Machine-learning estimates, not calculations

ML-HSE06 run on diamond cubic Si [Fd-3m], Pd at a site normally held by Si paired with Pd occupying one Si site at nearest-neighbour distance finished: binding energy associated with Pd_Si(0) + Pd_Si(0) → Pd_Si–Pd_Si(0) = 1.27 eV
estimated HSE06 run on cubic diamond (C), bismuth atom occupying a carbon site beside arsenic on the carbon site finished: binding energy (positive if they attract) (between neutral defects) = 1.77 eV
surrogate HSE06 run on zinc-blende InP, 1NN complex of one Be atom in an interstitial position with one O atom in an interstitial position (remark: shallow levels aren't counted) finished: thermodynamic +2/0 level above the valence band = 1.26 eV
surrogate HSE06 run on BAs [F-43m], interstitial N atom in charge state 0, zinc-blende finished: energy barrier for diffusion (excluding formation) = 1.42 eV
estimated HSE06 run on α-Al2O3 [R-3c], Be on Al's site next to W on Al's site (remark: shallow levels aren't counted) finished: thermodynamic +1/0 level above the valence band = 3.95 eV
surrogate r2SCAN run on HfO2 [P21/c], diffusing Fe interstitials with charge +3, monoclinic finished: hopping barrier for long-range diffusion = 3.3 eV
estimated HSE06 run on α-GaN, first-neighbour pair formed by the Hf_Ga substitutional defect and B occupying one Ga site finished: energy gain upon B_Ga(0) + Hf_Ga(+1) → B_Ga–Hf_Ga(+1) = 0.16 eV
ML-predicted HSE06 run on zinc-blende SiC, empty Si lattice site directly beside the Mn interstitial (remark: shallow levels aren't counted) finished: distance of the +1/0 level below the conduction band = 0.97 eV